* bilayer CaSe: ML-r²SCAN+rVV10 (remark: this method failed a lab check) energy per unit area required to separate the layers 0.30 J m-2
* molybdenum oxytetrachloride [P2<sub>1</sub>/c, no. 14]: ML-r²SCAN+rVV10 formation energy -1.3 eV atom⁻¹
* TaAgP<sub>2</sub> [I-42d, no. 122], (001) slab, from the bulk band edges: ML-hybrid DFT (HSE06) ionization potential (IP) 5.8 eV
* Ru<sub>10</sub>MnRe<sub>5</sub>B<sub>4</sub> [P4/m, no. 83]: ML-DFT (r2SCAN) bulk modulus B 323 GPa
* AlAg<sub>2</sub>GeSe<sub>4</sub> [I-4, no. 82]: ML-r²SCAN+rVV10 predicted bandgap energy 0.0 eV
* Cu<sub>2</sub>Ba<sub>2</sub>O<sub>3</sub> [C2/m, no. 12], for T = 300 K: ML-DFT (r2SCAN) isotopically pure lattice thermal conductivity 2.8 W/m·K
* Fm-3m Cu(110)/P6<sub>3</sub>/mmc BaAgP(0001) contact: ML-r²SCAN+rVV10 with HSE06 band edges (remark: this method failed a lab check) electron barrier height 0.8 eV
* GaFeAc<sub>2</sub>O<sub>6</sub> [P3, no. 143]: ML-r²SCAN+rVV10 formation energy -2.9 eV atom⁻¹